Estimates, from a fitted model

# ML-estimated band gap [eV]; ML-estimated highest phonon frequency [cm⁻¹]; ML-estimated Young's modulus [GPa]
CoYSO: 1.0, 530, 115
Ga4Sb3S10: 2.2, 400, 42.2
As2Te2.71Se0.29: 0.70, 200, 51
AlTe4GeAg: 1.0, 310, 42.8
Mg0.999Tm0.001CrO4: 2.7, 1000, 110
Zr0.09Ta0.5N0.5O1.91: 3.3, 1300, 92
GaAgGe2S2Te4: 1.1, 380, 39.4
CdMnSm2O6: 2.1, 640, 154
BaInCsS3 (Cmcm, No. 63): 3.4, 330, 32.4
InZn2Ge2As3P2: 1.4, 370, 98
Rb4HgBr6: 3.7, 160, 15.4
TbAg3P3: 0.9, 360, 99
Dy4TeC2S3O9: 3.2, 1500, 77
Cs0.8K0.2VGeS4: 1.6, 480, 31.0
CuTiTe2: 0.37, 260, 67
Zr0.99Cu0.01O2: 5.3, 740, 243
CrTeCl: 1.1, 310, 44.1
ZnS0.51O0.49: 3.0, 490, 101
ordered Al0.5Ga0.5BP2: 2.1, 700, 198
Sr3AsSe: 1.5, 190, 60
La2Co2Si0.5Se1.5O3: 1.3, 640, 122
Cs3Bi1.56Sb0.44Br9: 2.5, 200, 18.1
TlSmP2S6: 2.6, 580, 38.4
CuSbRhS4 (Imma, No. 74): 0.79, 370, 81
Ag3AsSe4: 0.9, 270, 31.6
LiAs3.92P0.08O6Cl: 4.1, 880, 43.3
ZnGe0.98Si0.02N2: 3.2, 810, 261
Cu6H12Pb6S24: 1.3, 1700, 35.4
Ba3CdTe4: 2.3, 140, 43.1
Li3BaMnN3: 1.0, 830, 112
Lu2MnCa0.8Sr0.2O6: 2.1, 690, 212
PO2F: 8.1, 1300, 25.5